# A fitted model's guesses for real and hypothetical materials (not simulated directly)

With ML-r²SCAN, we obtain for the (10-1) surface of Y2Hf4Al3N3 (C2/c) a surface energy of 1.72 J/m2. Calculations on substitutional Co on the Ge site in ZnGeO3 (zinc metagermanate) (Pnma) with an ML model of the study of a defect (r2SCAN, against HSE06's band edges, with one trapped carrier's self-interaction removed) (remark: further charges may be stable) yield a defect formation enthalpy at mid-gap EF under the growth conditions most favourable to the defect of 0.86 eV. Calculations on cubic ZnTe (110) on top of cubic BaSnO3 (100), fit 3 with ML-r2SCAN+rVV10 with HSE06 band edges yield a barrier height for holes going from ZnTe to BaSnO3 of 2.34 eV. Calculations on K5AgP2 (P63/mmc) with ML-r2SCAN+rVV10 yield an estimated bandgap energy of 0.82 eV. Calculations on Ba2TaZn3IrO9 (Pmmm) with ML-r²SCAN yield a hole effective mass of 2.53 m_e. Calculations on Cs2NbCl6 (P1) with ML-G0W0 with spin-orbit coupling yield an estimated bandgap energy of 2.30 eV. With ML-HSE06, we obtain for K6O(AsO4)Cl (F-43m) an estimated bandgap energy of 2.99 eV. Calculations on CaNi2Zr (R-3m) with ML-r²SCAN yield an unscreened plasma frequency of 3.85 eV.